AlCo₅O₈ (space group R3̄m, rhombohedral) | ML-r²SCAN+U | average electron effective mass 1.3 mₑ
Ag₈SiS₆ (space group Pmn2₁, orthorhombic) | ML-HSE06 with spin-orbit coupling where it matters, over all directions | average electron effective mass 0.24 mₑ
ScYSe₃ (space group Pnma, orthorhombic) | ML-r²SCAN, over all directions | average electron effective mass 1.1 mₑ
YLiCl₄ (space group I4₁/a, tetragonal) | ML-r2SCAN meta-GGA | average electron effective mass 5 mₑ
RhInSr₃O₆ (space group R3̄c, rhombohedral) | ML-r2SCAN meta-GGA | average electron effective mass 0.4 mₑ
CsK₂ScP₂O₈ (space group P3̄m1, trigonal) | ML-r2SCAN meta-GGA | average electron effective mass 1.6 mₑ
KSCAs (space group Pbcm, orthorhombic) | ML-r2SCAN meta-GGA | average electron effective mass 0.9 mₑ
PdCuBaO₄ (space group Imma, orthorhombic) | ML-r²SCAN+U | average electron effective mass 1.9 mₑ